Surrogate-model predictions

With surrogate r2SCAN+rVV10, we obtain for orthorhombic Ru<sub>2</sub>Si(010) deposited on cubic Rb<sub>2</sub>TeCl<sub>6</sub>(110) (remark: this method failed a lab check: work of separation) a work of separation W<sub>sep</sub> of 0.78 J/m2.
Calculations on Pm-3m BaMoO3(100) on R-3 Pd20Te7(01-12) with surrogate r2SCAN+rVV10 yield a work of separation W<sub>sep</sub> of 1.49 J/m2.
With surrogate r2SCAN+rVV10, we obtain for Pm-3m LuMg(110) on P4/mmm CoPt(100) a work of separation W<sub>sep</sub> of 4.63 J/m2.
With surrogate r2SCAN+rVV10, we obtain for Pm-3n Mo3Ge(100) on Pm-3m Sr3SnO(100) a work of separation W<sub>sep</sub> of 2.45 J/m2.
Calculations on Pnma HfSi(210) on Fm-3m KI(100) with surrogate r2SCAN+rVV10 (remark: this method failed a lab check: work of separation) yield a work of separation W<sub>sep</sub> of 0.54 J/m2.
Calculations on cubic Cu(100) deposited on orthorhombic BaCu<sub>2</sub>S<sub>2</sub>(100) with surrogate r2SCAN+rVV10 (remark: this method failed a lab check: work of separation) yield a work of separation W<sub>sep</sub> of 2.18 J/m2.
Calculations on cubic LaSe(100) deposited on hexagonal Be(0001) with surrogate r2SCAN+rVV10 yield a work of separation W<sub>sep</sub> of 1.77 J/m2.
With surrogate r2SCAN+rVV10, we obtain for P63/mmc Ti(10-10) on C2/c SrGa4O7(100) (remark: this method failed a lab check: work of separation) a work of separation W<sub>sep</sub> of 3.8 J/m2.